Machine-learning estimates, not calculations

- P4/nmm TmOI(001) on Fm-3m NaCl(100): ML-predicted r2SCAN+rVV10 interface separation energy 0.25 J m-2
- P6222 NbGe2(0001) on P4/nmm LaOCl(001): ML-predicted r2SCAN+rVV10 (remark: this method failed a lab check: work of separation) interface separation energy 0.75 J m-2
- cubic ZrN(100) with a hexagonal Ti(0001) overlayer: ML-predicted r2SCAN+rVV10 interface separation energy 3.47 J m-2
- SnSe(100) (Pnma) with a tetragonal SnO2(101) overlayer: ML-predicted r2SCAN+rVV10 interface separation energy 0.61 J m-2